Estimated by a model fitted to DFT

When the Cd_C-V_C pair in C in Fd-3m is calculated with surrogate HSE06, the binding energy for E_F pinned at the conduction band's bottom is 6.54 eV. When a Ba atom occupying a Si site next to O on the N site in beta-Si3N4 in P63/m is calculated with ML-HSE06, the binding energy for all-neutral constituents is 4.92 eV. We ran surrogate HSE06 on the Ca_Hf-Fe_Hf complex in monoclinic HfO2 in P21/c and found that its charge-conserving binding energy for Ca_Hf(0) + Fe_Hf(-1) → Ca_Hf–Fe_Hf(-1) is 0.83 eV. We ran estimated HSE06 on the Se_O-Ti_Zn complex in wurtzite ZnO in P63mc and found that its binding energy in the neutral charge state is 0.05 eV. We ran surrogate HSE06 on an extra N atom between lattice sites in the first coordination shell of the F_O substitutional defect in bixbyite In2O3 and found that its binding energy of the complex formed via F_O(+1) + N_i(-1) → F_O–N_i(0) is 0.95 eV. When substitutional Li on the Ti site paired with substitutional Ag on the Ti site at nearest-neighbour distance in rutile TiO2 is calculated with estimated HSE06, the pair binding energy (Ag_Ti(-1) + Li_Ti(-1) → Ag_Ti–Li_Ti(-2)) is 0.58 eV. We ran ML-predicted HSE06 on Hf substituting for Al paired with an extra, interstitial N atom in sapphire (Al2O3) and found that its binding energy for Hf_Al(+1) + N_i(0) → Hf_Al–N_i(+1) is 0.54 eV. We ran ML-HSE06 on the nearest-neighbour pair of a vacancy on the N sublattice and an interstitial K atom in wurtzite AlN and found that its binding energy of the pair in charge state -1 is 2.83 eV.